Estimates for ideal, clean interfaces

Ti$_3$InN (111) (Pm-3m)/Re (0001) (P6$_3$/mmc) interface | ML-predicted r2SCAN+rVV10 | work of separation 4.95 J/m²
TaB (010) (Cmcm)/Sr$_2$NBr (0001) (R-3m) interface | ML-predicted r2SCAN+rVV10 (remark: this method failed a lab check: work of separation) | work of separation 0.91 J/m²
NbTe$_4$ (100) (P4/mcc)/Zn (0001) (P6$_3$/mmc) interface | ML-predicted r2SCAN+rVV10 | work of separation 0.52 J/m²
Rb$_2$TeCl$_6$ (110) (Fm-3m)/ZrO$_2$ (100) (P4$_2$/nmc) interface | ML-predicted r2SCAN+rVV10 | work of separation 0.35 J/m²
P63/mmc Tm(10-10) on R-3m B6As(01-12) | ML-predicted r2SCAN+rVV10 (remark: this method failed a lab check: work of separation) | work of separation 3.62 J/m²
Nb$_3$Sn (110) (Pm-3n)/Ta$_6$S (100) (C2/c) interface | ML-predicted r2SCAN+rVV10 | work of separation 4.51 J/m²
HfN (110)–CuZn (110) interface | ML-predicted r2SCAN+rVV10 (remark: this method has passed no lab check, and failed one on pairs that react) | work of separation 2.76 J/m²
TiRu (100) (Pm-3m)/LuPd (110) (Pm-3m) interface | ML-predicted r2SCAN+rVV10 | work of separation 3.72 J/m²